Rough figures, taken from calculations and perturbed at random

Formula; Space group; Case; Method; Remark; Result
wurtzite AlN; -; complex of Ge substituting for Al and a N vacancy; approximate HSE06; -; defect-pair binding energy for Ge_Al(+1) + v_N(-1) → Ge_Al–v_N(0) 2.38 eV
θ-Al2O3; -; interstitial Sb atom, q = -1; approximate HSE06; -; migration barrier (along [0 1 0]) 0.24 eV
In2O3; Ia-3; migration of interstitial Sb, bixbyite, charge +3; approximate HSE06; In r2SCAN a form with the displaced host atom further from the guest, or the host further rearranged, lies up to 0.4 eV below the lowest compact form; migration enthalpy (in all three dimensions) 1.22 eV
2H-WSe2; -; Cl on Se's site next to a vacancy of W; approximate HSE06; -; complex binding energy with E_F at mid-gap 2.06 eV
Si2N2O; -; interstitial Na atoms carrying total charge +1, orthorhombic; approximate r2SCAN; -; migration barrier (along [0 0 1]) 0.66 eV
polar orthorhombic HfO2; -; +3 state of interstitial Co; approximate r2SCAN; "At the highest saddle the closed shell isn't the lowest electronic state; If the spin changes on the way, to 4 unpaired electrons, the barrier in r2SCAN could be as low as 2.86 eV; If the spin changes on the way, to 4 unpaired electrons, the barrier in HSE06 could be as low as 2.84 eV; If the spin changes on the way, to 2 unpaired electrons, the barrier in r2SCAN in the smaller cell could be as low as 3.11 eV"; migration barrier (along [0 0 1]) 3.42 eV
diamond; -; substitutional O on the C site immediately neighbouring As occupying one C site; approximate HSE06; As_C–O_C(0) has rearranged away from the named sites; binding energy for As_C(+1) + O_C(-1) → As_C–O_C(0) 3.82 eV
quartz-type GeO2; -; fluorine in place of one oxygen atom paired with substitutional nitrogen on the oxygen sublattice; approximate HSE06; "F_O–N_O(+1) has rearranged away from the named sites; F_O–N_O(0) has rearranged away from the named sites"; depth of the +1/0 level below the CBM 4.1 eV